KDyCu6O8 (Pm-3) was studied in ML-DFT-HSE06, where its electronic permittivity equals 5.28.